Machine-learning estimates, not calculations

Fm-3m Ag(111) on P-3m1 Ba3MgNb2O9(0001)
functional: estimated r2SCAN+rVV10
remark: this method failed a lab check: work of separation
W_sep: 0.9 J m⁻²